Estimated by a model fitted to DFT

surrogate HSE06 gives Re substituting for Sr paired with P substituting for Ti (ReSr–PTi) in tetragonal strontium titanium trioxide [No. 140] a complex binding energy for P_Ti⁺ + Re_Sr⁴⁺ ⇌ (P_Ti-Re_Sr)⁵⁺ (positive = bound) of 0.23 eV.